Predictions of a model fitted to DFT for possibly hypothetical materials:

Au(111)/single-layer ZrS2 by ML-r2SCAN+rVV10 -> unrelaxed separation energy per unit area 0.62 J m⁻²
Rh4Pd9Al23Ti [I4/m] by ML-optB86b-vdW -> formation energy -0.75 eV atom⁻¹